Properties predicted by machine learning for possibly hypothetical materials (not calculations)

Within an ML model of the study of adsorption in HSE06 (starting from r2SCAN+rVV10's structures), the (0001) surface of MgCd3Te4 (space group P63/m) is found to have a S adsorption energy (HSE06) of 0.79 eV. Within ML-r2SCAN, melt-quenched amorphous Co–Zr–Ta–C (41 at.% Co, 23 at.% Zr, 21 at.% Ta and 15 at.% C) (remark: a learned potential made the glass; the modulus is about 15% above a fully relaxed glass's) is found to have an elastic modulus of 139 GPa. Within ML-r2SCAN, ZrIr3 on BP(110) is found to have a γ_int of 1.30 J/m^2. Within ML-r2SCAN+rVV10 with HSE06 band edges, antimony(0001)/1L-SnS (remark: this method failed a lab check) is found to have a Schottky barrier height for electrons of 1.09 eV. Migration of the Sr vacancy in SrZnO2 (strontium zinc oxide) (space group #26) (ion charge: 2, path: the easiest) was studied in ML-r2SCAN on a learned potential's paths, where its migration barrier equals 1.20 eV. The (100) surface of NaMgNbO4·H2O (space group #31) (from the bulk band edges) was studied in ML-r2SCAN, where its IP equals 6.57 eV. a film of titanium nitride (100) on zinc germanium phosphide (101) was studied in ML-r2SCAN+rVV10 (remark: this method failed a lab check), where its interfacial work of separation equals 0.93 J/m^2. Within ML-r2SCAN0, Pb2SiO4 (space group P42/ncm) is found to have a static ε_r of 13.6. Within ML-r2SCAN+rVV10, Zr3TaS8 (space group #166) is found to have an E_form of -1.61 eV/atom. The (101) surface of HfMn2Si2 (space group #139) was studied in ML-r2SCAN, where its work function φ equals 4.02 eV. Within ML-r2SCAN, an yttrium dihydride contact on silicon(110) is found to have a γ_int of 0.47 J/m^2. SrBi2Ta2O9 (strontium bismuth tantalate) (space group #36) (300 K) was studied in ML-r2SCAN, where its κ_L (isotopically pure) equals 1.61 W/mK.